{"formula": "hexagonal CaCoNiReSc₄", "sg": "P6̄", "xc": "ML-r2SCAN", "Im(ε) at 633 nm": 18.5}